Estimated by a model fitted to DFT

1. NbIr3 (111) (Pm-3m)/ZrO2 (110) (P2_1/c): ML-estimated r²SCAN+rVV10 (remark: this method failed a lab check: work of separation) work of separation 1.91 J/m²
2. Ti2AlN (0001) (P6_3/mmc)/Cr2O3 (0001) (R-3c): ML-estimated r²SCAN+rVV10 (remark: this method failed a lab check: work of separation) work of separation 3.98 J/m²
3. Im-3m K(110) on Pnma Co2Si(100): ML-estimated r²SCAN+rVV10 work of separation 1.28 J/m²
4. RuO2 (110) (P4_2/mnm)/LaZn5 (11-21) (P6/mmm): ML-estimated r²SCAN+rVV10 work of separation 2.9 J/m²
5. Sm (0001) (P6_3/mmc)/Sr (0001) (P6_3/mmc): ML-estimated r²SCAN+rVV10 work of separation 1.3 J/m²
6. Pbcn W2C(010) on C2/m Nb2Se(100): ML-estimated r²SCAN+rVV10 work of separation 3.21 J/m²
7. Ta-terminated TaN (10−11) (tungsten carbide type)–Pt (111) interface: ML-estimated r²SCAN+rVV10 (remark: this method has passed no lab check, and failed one on pairs that react) work of separation 5.31 J/m²
8. Co2Si (001) (Pnma)/Co (0001) (P6_3/mmc): ML-estimated r²SCAN+rVV10 work of separation 3.93 J/m²
9. CoSi (110) (P2_13)/WN (10-12) (P-6m2): ML-estimated r²SCAN+rVV10 work of separation 4.34 J/m²
10. Ta(110) on MoN-ended MoN(11−20) (δ-MoN structure): ML-estimated r²SCAN+rVV10 (remark: this method has passed no lab check, and failed one on pairs that react) work of separation 4.88 J/m²
11. YCo5 (10-10) (P6/mmm)/LiCl (100) (Fm-3m): ML-estimated r²SCAN+rVV10 (remark: this method failed a lab check: work of separation) work of separation 0.55 J/m²
12. BaCl2 (001) (Pnma)/LaNbO4 (22-1) (C2/c): ML-estimated r²SCAN+rVV10 work of separation 0.91 J/m²
13. TiO (20-1) (C2/m)/Rh (100) (Fm-3m): ML-estimated r²SCAN+rVV10 work of separation 4.26 J/m²
14. rock salt-structured VN (110)–Ti (0001) interface: ML-estimated r²SCAN+rVV10 (remark: this method has passed no lab check, and failed one on pairs that react) work of separation 5.15 J/m²
15. Ti3AlN (110) (Pm-3m)/WB2 (0001) (P6_3/mmc): ML-estimated r²SCAN+rVV10 work of separation 5.33 J/m²
16. I-43m Ca4Al6O13(100) on P42/mnm GeO2(100): ML-estimated r²SCAN+rVV10 work of separation 1.01 J/m²
17. YCu5 (10-10) (P6/mmm)/Na (100) (Im-3m): ML-estimated r²SCAN+rVV10 work of separation 1.22 J/m²
18. Ru5Si3 (110) (Pbam)/BaB2Se6 (001) (Cmce): ML-estimated r²SCAN+rVV10 (remark: this method failed a lab check: work of separation) work of separation 1.65 J/m²
19. P63/mmc PdTe(10-10) on C2/m Ti8Se3(20-1): ML-estimated r²SCAN+rVV10 work of separation 3.1 J/m²
20. HfSi2 (021) (Cmcm)/MgS (100) (Fm-3m): ML-estimated r²SCAN+rVV10 (remark: this method failed a lab check: work of separation) work of separation 0.4 J/m²
21. ThN (100) (Fm-3m)/YPd3 (100) (Pm-3m): ML-estimated r²SCAN+rVV10 work of separation 3.17 J/m²
22. Nb (110) (Im-3m)/Mo3Si (111) (Pm-3n): ML-estimated r²SCAN+rVV10 work of separation 4.5 J/m²
23. Pm-3n Nb3Au(100) on I4/mmm Hf3Te2(001): ML-estimated r²SCAN+rVV10 work of separation 1.55 J/m²
24. Cs2Se3 (110) (Cmc2_1)/RuGa2 (001) (Fddd): ML-estimated r²SCAN+rVV10 work of separation 0.9 J/m²
25. LaCuO2 (01-12) (R-3m)/CaSnO3 (01-12) (R-3): ML-estimated r²SCAN+rVV10 work of separation 1.1 J/m²
26. PdGe (101) (Pnma)/AlO2H (100) (Pnma): ML-estimated r²SCAN+rVV10 (remark: this method failed a lab check: work of separation) work of separation 0.49 J/m²
27. Ir2Si (010) (Pnma)/NaI (100) (Fm-3m): ML-estimated r²SCAN+rVV10 (remark: this method failed a lab check: work of separation) work of separation 0.59 J/m²
28. P3121 IrGe4(10-11) on P42/mnm ZnF2(100): ML-estimated r²SCAN+rVV10 (remark: this method failed a lab check: work of separation) work of separation 0.48 J/m²
29. KF (100) (Fm-3m)/SrZn2As2 (10-11) (P-3m1): ML-estimated r²SCAN+rVV10 work of separation 0.36 J/m²
30. TaSi2 (0001) (P6_422)/LiPd (0001) (P-6m2): ML-estimated r²SCAN+rVV10 work of separation 3.79 J/m²
31. Ir (110) (Fm-3m)/TiN (100) (Fm-3m): ML-estimated r²SCAN+rVV10 work of separation 3.16 J/m²
32. Zr (0001) (P6_3/mmc)/Ti (10-11) (P6_3/mmc): ML-estimated r²SCAN+rVV10 work of separation 3.92 J/m²